Neural-network predictions for materials that may not exist (not first-principles results)

amorphous Zr41La27Co16Al16 oxide
functional: ML-r2SCAN with HSE06's shift
remark: a learned potential made the glass; this method failed a lab check
estimated E_Tauc: 4.54 eV

MgMn8As3W4O24 (R3)
functional: ML-r2SCAN+U
K0: 92 GPa

Zn2SiO4 (I-42d)
functional: ML-r²SCAN
isotopically pure average lattice thermal conductivity at 300 K (r2SCAN, BTE): 11.3 W/m·K

NbGa2Cu3As2Pd8 (P4/mmm)
functional: ML-r²SCAN
ρ(300 K): 25.8 uOhm cm